# Surrogate-model predictions for real and hypothetical materials

[ML-DFT (r2SCAN)] SrReO₄ (#14): cohesive energy Ec = 5.84 eV atom⁻¹
[ML-DFT (r2SCAN)] K₃GaSiO₅ (#14): cohesive energy Ec = 4.76 eV atom⁻¹
[ML-DFT (r2SCAN)] Zr₂ZnIn₂SbPt₁₂ (#99): cohesive energy Ec = 5.67 eV atom⁻¹
[ML-DFT (r2SCAN)] Fe2Cd2SiScH (P1): cohesive energy Ec = 3.38 eV atom⁻¹
[ML-DFT (r2SCAN)] Ag5Si2Se7 (Cc): cohesive energy Ec = 3.25 eV atom⁻¹
[ML-DFT (r2SCAN)] Co₂Al (#139): cohesive energy Ec = 4.63 eV atom⁻¹
[ML-DFT (r2SCAN)] InCuBi₄N₁₈ (#186): cohesive energy Ec = 3.80 eV atom⁻¹
[ML-DFT (r2SCAN)] SnSc4Se2Te (P2/m): cohesive energy Ec = 4.73 eV atom⁻¹
[ML-DFT (r2SCAN)] SrCuB3O6 (P3121): cohesive energy Ec = 6.23 eV atom⁻¹
[ML-r²SCAN+rVV10] LiCuMgSnS4 (Pc): cohesive energy Ec = 3.87 eV atom⁻¹
[ML-r²SCAN+rVV10] Rb₂ReCl₂F₄ (#12): cohesive energy Ec = 4.18 eV atom⁻¹
[ML-DFT (r2SCAN)] Dy₅Bi₄Te (#87): cohesive energy Ec = 4.53 eV atom⁻¹
[ML-DFT (r2SCAN)] Ca₂Ti₃O₈ (#6): cohesive energy Ec = 6.57 eV atom⁻¹
[ML-DFT (r2SCAN)] La₅Pd₄Cd (#55): cohesive energy Ec = 4.42 eV atom⁻¹
[ML-DFT (r2SCAN)] Zr₅VNi₆PtAs₅ (#11): cohesive energy Ec = 5.38 eV atom⁻¹
[ML-DFT (r2SCAN)] MoPd₅Cu₄ (#123): cohesive energy Ec = 4.30 eV atom⁻¹